{"compound": "Ni2PdPt2", "space_group": "C2/m, monoclinic", "method": "ML-DFT (PBEsol)", "Fermi-level spin polarization magnitude [%]": 60.7}